Pnma TiSi(001) on R-3m B6P(0001)
functional: ML-r²SCAN+rVV10 with HSE06 band edges
remark: this method failed a lab check
Φ_Bn: 1.1 eV

O-terminated diamond (100)–VNi2 interface
functional: ML-r2SCAN
interfacial energy: -2.7 J m⁻²

Fm-3m Li2O(111) on R-3m GaGeTe(0001)
functional: ML-r²SCAN+rVV10 with HSE06 band edges
valence band offset ΔE_v (positive if lower in GaGeTe): -0.8 eV

C10H9BrO5 (P-1), C interstitial (C_i), growth conditions most conducive to defect formation
functional: ML-r²SCAN with HSE06 band edges
remark: further charges may be stable
E_form (E_F at midgap): 3.0 eV